However they are worded, all statements below give machine-learned estimates of the named method's results, not calculations or measurements. Some random noise has been added.

The entry for interstitial Ni bound to a single S2V defect in germanium (remark: all defects neutral) records the estimated HSE06 stepwise interstitial binding energy as 2.7 eV.
Density functional theory with estimated HSE06 puts the total vacancy-dopant binding energy for a vacancy whose nearest neighbours include one Zn and one Be in Si (Fd-3m) (remark: all defects neutral) at 3.56 eV.
The estimated HSE06 number for the pairing energy (isolated neutral defects minus neutral pair, positive if bound) of the Ba_Mo substitutional defect in the first coordination shell of one Cl atom in place of a host S atom in monolayer MoS2 is about 2.1 eV.
The estimated r2SCAN+rVV10 value of the interfacial work of separation (both surfaces relaxed, impurity retained by the one that binds it more strongly) for the Au(001)-on-Pd2Si(11-21) (Fe2P structure) interface carrying O at an areal density of 5.6 nm^-2 (remark: this method has passed no lab check, and failed one on pairs that react) is about 1.3 J/m2.
Property: defect-pair binding energy; system: the Hf interstitial and interstitial Li side by side in zinc-blende InP (remark: all defects neutral); estimated HSE06 value: 0.8 eV.
With the estimated HSE06 functional, the neutral-pair binding energy (positive when the pair is more stable than its separate neutral parts) for one Cl atom in an interstitial position with an extra Na atom between lattice sites as its nearest neighbour in Si (Fd-3m) works out to 1.39 eV.
We report the estimated HSE06 pair dissociation energy (energy needed to split the neutral pair into isolated neutral defects) for zinc-blende ZnS containing substitutional Cd on the Zn site and an interstitial W atom as nearest neighbours as about 0.76 eV.
What does estimated HSE06 give for the neutral binding energy (referenced to the two isolated neutral defects, positive if pairing is favoured) of the 1NN complex of interstitial Li with interstitial Nb in polar orthorhombic HfO2? 0.7 eV.
With estimated r2SCAN+rVV10, the relaxed film-substrate work of separation for the Rh(001)/La2O3(0001) (A-type sesquioxide structure) stack with H at 5.6 atoms per nm² between the layers (remark: this method failed a lab check: a work of adhesion's change between two substrates) is 1.4 J/m².
What does estimated HSE06 give for the neutral complex binding energy of the first-neighbour pair formed by the Ba-on-Ge substitution and one Ga atom in place of a host Si atom in SiGe (F-43m)? about 0.47 eV.
For Au(001) on IrO2(110) (rutile structure) with 8.8e14 S atoms per square centimetre where the two meet (remark: this method has passed no lab check, and failed one on pairs that react), the interfacial work of separation at the estimated r2SCAN+rVV10 level of theory is 0.93 J/m².
For the defect-defect binding energy for F at an interstitial site as a nearest neighbour of Cd substituting for Ge in Ge (Fd-3m) (remark: all defects neutral), the estimated HSE06 value is about 1.30 eV.
The estimated r2SCAN result for the segregation energy (negative when the best interface site is more stable than a site inside the semiconductor) of a single vanadium interstitial at an interface site in the PtPb4/Ge(111) stack (remark: an idealized interface) is -2.3 eV.
This section concerns an overlayer of Ta(110) on ZrN(001) (rock salt structure) with Cr at 1/2 monolayer coverage at the buried interface (remark: this method has passed no lab check, and failed one on pairs that react), whose relaxed work of separation (impurity left on the energetically preferred surface) in estimated r2SCAN+rVV10 is 4.2 J/m2.
We consider Sr(111) on Al-ended V2AlC(0001) (211 MAX structure) with 3.5 B atoms per square nanometre where the two meet (remark: not checked against measurements), for which the estimated r2SCAN relaxed work of separation (cost per unit area of detaching the film, with the impurity on the more favourable face) is about 1.55 J/m².
Evaluating the work of adhesion (energy per area to part the interface into relaxed surfaces, leaving the impurity where the energy is lower) for a film of Cr(110) on Si2N2O(110) (sinoite structure) with N impurities at 1.3e15 cm⁻² at the interface (remark: this method failed its lab check) with estimated r2SCAN+rVV10 gives about 1.17 J/m2.
